## ScWC$_2$ (scandium tungsten carbide) (Pnma, orthorhombic)
ML-r²SCAN results
estimated bandgap energy: 0.00 eV

## ScPt/β-Ga$_2$O$_3$(001)
ML-r²SCAN with HSE06 band edges results
remark: this method failed a lab check
barrier height Φ$_{Bn}$: -0.08 eV

## ordered Al$_{0.5}$Ga$_{0.5}$Cr$_6$P (P4/nmm, tetragonal)
ML-r²SCAN results
bulk modulus B$_0$: 107 GPa

## amorphous Si55Ni45 oxynitride with 14% N
ML-HSE06 results
remark: a learned potential made the glass
estimated band gap including tail states: 4.02 eV